crystal & symmetry & system & method & remark & E(+/0) - E_VBM [eV] \\
\hline
Cd4BeSe5 & I-4 & Se on Cd's site & ML-HSE06 & further charges may be stable & 0.48 \\